Properties predicted by machine learning (not calculations):

CdGaSbS in R3m, #160, at T = 300 K
functional: ML-r²SCAN+rVV10
four phonon percent of heat carrying phonons scattering: 20

VCoSn in F-43m, at 300 K
functional: ML-DFT-r2SCAN
four phonon percent of heat carrying phonons scattering: 3.7